ML estimates for real and hypothetical materials

[ML-r2SCAN with HSE06 band edges] BaGa(BO3)F2 (P63/m), francium dopant on a barium site, at the defect's most favorable μ limit (remark: further charges may be stable): formation energy with the Fermi level at midgap = 0.5 eV